Estimated by a model fitted to DFT

Compound, Theory, Remark, Work per unit area to separate the interface into two free surfaces [J m-2]
tetragonal Ta5Si3(101)/hexagonal Re(0001), ML-predicted r2SCAN+rVV10, -, 5.04
orthorhombic SrRuO3(100)/trigonal PtSe2(0001), ML-predicted r2SCAN+rVV10, -, 0.92
Pnma LaBO3(101) on I23 Bi12GeO20(100), ML-predicted r2SCAN+rVV10, -, 0.77
cubic Sc3InN(100)/cubic LaSe(100), ML-predicted r2SCAN+rVV10, -, 1.87
cubic YB6(111)/monoclinic MoO2(10-1), ML-predicted r2SCAN+rVV10, -, 2.23
orthorhombic CrB(010)/fcc Al(111), ML-predicted r2SCAN+rVV10, -, 4.31
orthorhombic PtGe2(110)/L12 ScRh3(100), ML-predicted r2SCAN+rVV10, -, 3.89
hexagonal TaB2(10-11)/cubic LaTe(100), ML-predicted r2SCAN+rVV10, -, 1.47
monoclinic Pd5B2(201)/orthorhombic PbCl2(001), ML-predicted r2SCAN+rVV10, this method failed a lab check: work of separation, 0.85
P42/mnm IrO2(100) on Fd-3m YIr2(110), ML-predicted r2SCAN+rVV10, -, 4.03
cubic Co2MnSi(111)/CrB-type NiB(110), ML-predicted r2SCAN+rVV10, -, 4.09
Fm-3m MgO(100) on P-1 Nb2Se9(001), ML-predicted r2SCAN+rVV10, -, 0.26
Cmcm CaPtO3(110) on P2/c Lu2WO6(001), ML-predicted r2SCAN+rVV10, -, 2.74
P63mc BeO(10-10) on Pna21 BiInO3(110), ML-predicted r2SCAN+rVV10, -, 0.9
Im-3m V(110) on Fd-3m Si(111), ML-predicted r2SCAN+rVV10, this method failed a lab check: work of separation, 3.98
fcc Ni(111)/rock-salt NaI(100), ML-predicted r2SCAN+rVV10, this method failed a lab check: work of separation, 0.65
cubic PtP2(100)/PuBr3-type DyCl3(001), ML-predicted r2SCAN+rVV10, -, 0.39
hexagonal Li3P(0001)/hexagonal CdSe(0001)A, ML-predicted r2SCAN+rVV10, -, 1.14
I4/mmm TaNi2(112) on Pnma BaI2(001), ML-predicted r2SCAN+rVV10, this method failed a lab check: work of separation, 0.89
cubic CeO2(110)/cubic Rb2Se(111), ML-predicted r2SCAN+rVV10, -, 0.47
bcc V(110)/tetragonal BaMoO4(112), ML-predicted r2SCAN+rVV10, this method failed a lab check: work of separation, 2.23
orthorhombic HfSi2(010)/rock-salt PaAs(100), ML-predicted r2SCAN+rVV10, -, 2.16
cubic ScNiSb(110)/tetragonal CuInSe2(110), ML-predicted r2SCAN+rVV10, -, 1.75
CsCl-type LiTl(100)/tetragonal Cu2ZnGeSe4(101), ML-predicted r2SCAN+rVV10, this method failed a lab check: work of separation, 1.86